These calculated values have been blurred a little, so none is exact.

Method: approximate r²SCAN+rVV10 with HSE06 band edges; property: VBO (InSe − SnSe2); structure: 1L-tin diselenide/1L-indium monoselenide (remark: this method failed a lab check: barrier for holes); value: about -0.13 eV.
The metastable (4-/5-) defect level below the bottom of the conduction band for Ge_La–O_i in hexagonal lanthanum(III) oxide (P-3m1, #164) (remark: some electrons of Ge_La–O_i(-5) may be the host's own; the host may rearrange around Ge_La–O_i(-5)), according to approximate HSE06, is 1.11 eV.
Result for the Si0.75Ge0.25/Si(110) heterojunction with S on an interfacial Ge or Si site (1.19×10¹⁴ per cm²) (remark: the alloy is an ordered stand-in), approximate r²SCAN level, impurity energy on the Ge sublattice in the first atomic plane of Si0.75Ge0.25, referenced to the principal interfacial site: about 0.0 eV.
Note that the approximate r²SCAN segregation energy from bulk AlN for a substitutional Be impurity (Al or Ga site) at the AlN/GaN(0001) interface (2.85×10¹⁴ per cm²) is about -0.44 eV.
Turning to molybdenum disulfide (0001) (R3m) on top of silicon nitride (10-10) (P31c), the approximate r²SCAN+rVV10 with HSE06 band edges VBO (MoS2 − Si3N4) amounts to about 0.28 eV.
Modelling a tantalum disilicide (10-10) (P6_422) contact on niobium pentoxide (001) (C2/c) (remark: this method failed a lab check: a barrier's change between two metals on one substrate) with approximate r²SCAN+rVV10 with HSE06 band edges, one finds that the E_F − E_v at the interface is 4.27 eV.
[approximate r²SCAN+rVV10 with HSE06 band edges] The VBO (MoSe2 − ZrSeS) for 1L-ZrSeS/1L-molybdenum diselenide (remark: this method failed a lab check: barrier for holes) is 0.91 eV.
Within approximate HSE06, the relative energy E_rel on an interior Ge lattice site (main interface site taken as zero) for S in place of Ge or Si at the interface of Ge on Si(111) (1.95×10¹⁴ per cm²) comes to 0.46 eV.
Approximate HSE06 predicts the binding energy (neutral pair from neutral constituents, positive means attraction) for Zn_Ga–V_Ga in indium gallium zinc oxide (P2/m, #10, an ordered alloy) (remark: the host may rearrange around Zn_Ga–v_Ga(0); the host may rearrange around v_Ga(0); v_Ga can rearrange into a lower defect) to be about 1.29 eV.
Result for diffusion of Ti-site Ta via Ti vacancies in hcp titanium (P6_3/mmc, #194), approximate r²SCAN level, E_a for diffusion: 2.9 eV.
This section concerns the Mo Σ13(510) GB with substitutional C at the small-volume site, whose segregation energy per defect in approximate HSE06 (Ansatz, on a learned potential's structure, coarse mesh) is about -1.9 eV.
When diffusion of Ti-site Ga via Ti vacancies in rutile titania (P4_2/mnm, #136, net charge -5) (remark: The guest and the vacancy have formal charges of one sign, so they may repel, and be kept together only by the definition) is treated with approximate r²SCAN, the highest saddle-point energy for solute jumps is 1.6 eV.
Method: approximate r²SCAN (VASP, relaxed); property: change in n-type Schottky barrier height; structure: sample 2 of the contact of amorphous Ni0.50Si0.50 on silicon with Si replaced by Sn at plane 4, site 1 (4 Si neighbours); value: -0.16 eV.
System: Sn migration by the interstitial mechanism in GeO2 (P3121, α-quartz, charge +4) (remark: r2SCAN's barrier changed by -0.35 eV from the smaller supercell to the larger, so it may not be converged in the cell's size); functional: approximate HSE06; migration barrier E_m in the [0 0 1] direction: about 0.99 eV.
If you need the E_c − E_F at the interface for the ruthenium (0001)/zinc gallate (001) interface, approximate r²SCAN+rVV10 with HSE06 band edges gives 1.5 eV.
The entry for 1L-WSSe/1L-molybdenum sulfide selenide (remark: this method failed a lab check: barrier for holes) records the approximate r²SCAN+rVV10 with HSE06 band edges VBO (MoSeS − WSSe) as -0.87 eV.
For F on O's site next to Sr on Hf's site in HfZrO4 (Pc, an ordered alloy) (remark: the host may rearrange around F_O–Sr_Hf(+1)), we find the approximate HSE06 metastable (1+/0) defect level below the bottom of the conduction band to be about 4.7 eV.
